{"compound": "Cs4Rb3KBr8", "space_group": "R-3m", "method": "ML-r2SCAN+rVV10", "electron effective mass [m₀]": 0.38}
{"compound": "Tl2HgCl2F2", "space_group": "#139", "method": "ML-r2SCAN+rVV10", "electron effective mass [m₀]": 0.55}
{"compound": "MgZnTe3", "space_group": "#2", "method": "ML-r2SCAN+rVV10", "electron effective mass [m₀]": 0.45}
{"compound": "NaAsO3NH3", "space_group": "P63", "method": "ML-r2SCAN", "electron effective mass [m₀]": 0.52}
{"compound": "LiLaCu2F8", "space_group": "#97", "method": "ML-r2SCAN", "electron effective mass [m₀]": 27.4}
{"compound": "Ag2MgTiSe4", "space_group": "#82", "method": "ML-r2SCAN+rVV10", "electron effective mass [m₀]": 1.39}
{"compound": "Cd3ClF5", "space_group": "#166", "method": "ML-r2SCAN", "electron effective mass [m₀]": 0.41}
{"compound": "BaAg2Se2", "space_group": "#139", "method": "ML-r2SCAN+rVV10", "electron effective mass [m₀]": 0.203}
{"compound": "Ag3HgNbO4", "space_group": "#1", "method": "ML-r2SCAN", "electron effective mass [m₀]": 0.69}
{"compound": "Ba3GeO", "space_group": "#62", "method": "ML-r2SCAN+rVV10", "electron effective mass [m₀]": 0.37}
{"compound": "RbLi2ZrF8", "space_group": "#10", "method": "ML-r2SCAN", "electron effective mass [m₀]": 19.0}
{"compound": "Dy2MnAlVCrO9", "space_group": "#2", "method": "ML-r2SCAN+U", "electron effective mass [m₀]": 6.3}
{"compound": "NaTlS2", "space_group": "#166", "method": "ML-r2SCAN", "electron effective mass [m₀]": 0.38}
{"compound": "Na6PuCd6F22", "space_group": "#8", "method": "ML-r2SCAN", "electron effective mass [m₀]": 29}
{"compound": "Tl4Ag6Br9Cl9", "space_group": "#6", "method": "ML-r2SCAN+rVV10", "electron effective mass [m₀]": 0.34}
{"compound": "YScF6", "space_group": "#225", "method": "ML-r2SCAN", "electron effective mass [m₀]": 4.6}